Rough figures, taken from calculations and perturbed at random.

System: the Cu(i)–N(O) complex in α-quartz silicon dioxide (P3221, trigonal) (remark: the host may rearrange around N_O–Cu_i(-2)); functional: approximate HSE06; metastable transition level below conduction band (-1/-2): about 2.0 eV.
The approximate HSE06 number for the metastable transition level below conduction band (+1/0) of the v(Al)–Si(Al) complex in rhombohedral lanthanum aluminum oxide (R-3c, rhombohedral) (remark: the host may rearrange around Si_Al–v_Al(+1); the host may rearrange around Si_Al–v_Al(0)) is about 3.76 eV.
The approximate HSE06 functional places the metastable transition level below conduction band (-2/-3) for F on O's site next to P on Si's site in Si2N2O (Cmc21) at 0.16 eV.
As for the v(Y)–Ca(Y) complex in cubic yttrium(III) oxide (remark: the host may rearrange around Ca_Y–v_Y(-1)), the metastable transition level below conduction band (-1/-2) with approximate HSE06 comes out at about 2.98 eV.
The entry for N(O) in anatase titania (I41/amd, tetragonal) records the approximate HSE06 metastable transition level below conduction band (+4/+3) as about 1.09 eV.
For the N(O)–N(O) complex in hafnium orthosilicate (I41/amd, tetragonal), the metastable transition level below conduction band (0/-1) expected from approximate HSE06 is 3.66 eV.
For the metastable transition level below conduction band (-1/-2) of the Mg(Al)–F(O) complex in theta-aluminium oxide, approximate HSE06 yields 1.1 eV.
Turning to Ca on Hf's site next to Lu on Hf's site in monoclinic HfO2 (P21/c), the approximate HSE06 metastable transition level below conduction band (-2/-3) amounts to about 4.50 eV.
In the approximate HSE06 description of the H(i)–La(Hf) complex in zircon-type hafnium orthosilicate, the metastable transition level below conduction band (0/-1) is about 1.15 eV.
The approximate HSE06 number for the metastable transition level below conduction band (+4/+3) of the P(N)–Cd(Ga) complex in hexagonal gallium(III) nitride (remark: Cd_Ga–P_N(+4) can rearrange into a lower defect; Cd_Ga–P_N(+4) may not be converged; Cd_Ga–P_N can rearrange into a lower defect) is about 2.5 eV.
Approximate HSE06 metastable transition level below conduction band (+3/+2) for Al on Hf's site next to N on O's site in HfZrO4 (Pc, an ordered alloy): about 3.17 eV.
Going by approximate HSE06, the metastable transition level below conduction band (+1/0) for H(i) in sinoite (disilicon dinitride oxide) should be about 2.54 eV.
The value we adopt for the approximate HSE06 metastable transition level below conduction band (+1/0) of the Ge(Y)–Ge(Y) complex in bixbyite yttrium(III) oxide is 2.39 eV.
Approximate HSE06 | a vacancy of Hf next to interstitial H in HfSiO4 (I41/amd) | metastable transition level below conduction band (-2/-3) | about 5.6 eV
